# Surrogate-model predictions for known or invented materials

- C28H34CuN4O6 (space group #2), for T = 300 K: ML-r2SCAN phonon thermal conductivity of the isotopically pure crystal 1.60 W/(m K)
- Li2MgHfSe4 (space group C2/m), temperature: 300: ML-r2SCAN+rVV10 isotopically pure average lattice thermal conductivity at 300 K (r2SCAN, BTE) 2.23 W/(m K)
- SiOS (space group #62): ML-r2SCAN isotopically pure average lattice thermal conductivity at 300 K (r2SCAN, BTE) 9.7 W/(m K)
- NaBeSb (space group P63mc), at 300 K: ML-r2SCAN phonon thermal conductivity of the isotopically pure crystal 7.3 W/(m K)
- Sc3BeInS7 (space group #173), for T = 300 K: ML-r2SCAN phonon thermal conductivity of the isotopically pure crystal 2.41 W/(m K)
- RbNi(CN)2Br (space group #2): ML-r2SCAN isotopically pure average lattice thermal conductivity at 300 K (r2SCAN, BTE) 0.86 W/(m K)
- LiBiP4O12 (space group #2), for T = 300 K: ML-r2SCAN phonon thermal conductivity of the isotopically pure crystal 1.51 W/(m K)
- sodium polonide (space group #14), for T = 300 K: ML-r2SCAN+rVV10 phonon thermal conductivity of the isotopically pure crystal 1.04 W/(m K)
- Rb2TlInO4 (space group I-4), at 300 K: ML-r2SCAN+U phonon thermal conductivity of the isotopically pure crystal 1.22 W/(m K)
- Dy3Ag3Sb4 (space group #220): ML-r2SCAN isotopically pure average lattice thermal conductivity at 300 K (r2SCAN, BTE) 1.13 W/(m K)
- LiBe2AlSe4 (space group P4/mmm): ML-r2SCAN+rVV10 isotopically pure average lattice thermal conductivity at 300 K (r2SCAN, BTE) 14.0 W/(m K)
- Sc3Ga3Fe2B8O24 (space group #42), for T = 300 K: ML-r2SCAN phonon thermal conductivity of the isotopically pure crystal 7.5 W/(m K)
- BeSiS3 (space group #122): ML-r2SCAN+rVV10 isotopically pure average lattice thermal conductivity at 300 K (r2SCAN, BTE) 24.3 W/(m K)
- LaMgNiFeO6 (space group #7), for T = 300 K: ML-r2SCAN+U phonon thermal conductivity of the isotopically pure crystal 3.6 W/(m K)
- Rb3K3Se4S2 (space group #185), temperature: 300: ML-r2SCAN+rVV10 isotopically pure average lattice thermal conductivity at 300 K (r2SCAN, BTE) 0.62 W/(m K)
- Cd14SnTe16 (space group #111), for T = 300 K: ML-r2SCAN+rVV10 phonon thermal conductivity of the isotopically pure crystal 2.14 W/(m K)
- ZnInBS4 (space group I-4): ML-r2SCAN+rVV10 isotopically pure average lattice thermal conductivity at 300 K (r2SCAN, BTE) 9.6 W/(m K)
- Al2Sn4Te3Se4 (space group #156), temperature: 300: ML-r2SCAN+rVV10 isotopically pure average lattice thermal conductivity at 300 K (r2SCAN, BTE) 1.17 W/(m K)
- Y2MgO4 (space group #164): ML-r2SCAN isotopically pure average lattice thermal conductivity at 300 K (r2SCAN, BTE) 5.1 W/(m K)
- La5O2NSe4 (space group C2/m), at 300 K: ML-r2SCAN phonon thermal conductivity of the isotopically pure crystal 2.14 W/(m K)
- Li3Hf3Ag2Bi5S16 (space group #2), for T = 300 K: ML-r2SCAN phonon thermal conductivity of the isotopically pure crystal 0.75 W/(m K)
- Zn2Sn3O8 (space group #186), for T = 300 K: ML-r2SCAN phonon thermal conductivity of the isotopically pure crystal 8.7 W/(m K)
- RaCaOsO6 (space group #149), for T = 300 K: ML-r2SCAN phonon thermal conductivity of the isotopically pure crystal 2.15 W/(m K)
- Hg2CdZnSe4 (space group #111), temperature: 300: ML-r2SCAN+rVV10 isotopically pure average lattice thermal conductivity at 300 K (r2SCAN, BTE) 0.72 W/(m K)
- HgBe2O3 (space group #12), temperature: 300: ML-r2SCAN isotopically pure average lattice thermal conductivity at 300 K (r2SCAN, BTE) 14.8 W/(m K)
- KGaCu8Ni7F34 (space group #2), for T = 300 K: ML-r2SCAN phonon thermal conductivity of the isotopically pure crystal 2.45 W/(m K)
- Sr6ScGa(YO3)6 (space group R-3): ML-r2SCAN isotopically pure average lattice thermal conductivity at 300 K (r2SCAN, BTE) 3.06 W/(m K)
- Er6CoBr10 (space group #2), for T = 300 K: ML-r2SCAN+rVV10 phonon thermal conductivity of the isotopically pure crystal 0.88 W/(m K)
- GeSeS (space group #7): ML-r2SCAN isotopically pure average lattice thermal conductivity at 300 K (r2SCAN, BTE) 2.61 W/(m K)
- LaGaIrO6 (space group #163), for T = 300 K: ML-r2SCAN phonon thermal conductivity of the isotopically pure crystal 4.1 W/(m K)
- Cd5SeS4 (space group Cmc21), temperature: 300: ML-r2SCAN isotopically pure average lattice thermal conductivity at 300 K (r2SCAN, BTE) 6.8 W/(m K)
- CaAl2Ge2O8 (space group #165): ML-r2SCAN isotopically pure average lattice thermal conductivity at 300 K (r2SCAN, BTE) 8.9 W/(m K)